Machine-learning estimates, not calculations

Compound  Functional  W_sep [J m⁻²]
Fm-3m GeTe(110) on Fm-3m Rb2PtCl6(110)  ML-predicted r²SCAN+rVV10  0.25